Estimated by a model fitted to DFT

film of tetragonal MnAl (001) on cubic Laves phase YPt2 (111) / estimated r2SCAN+rVV10 / work of separation 3.57 J/m2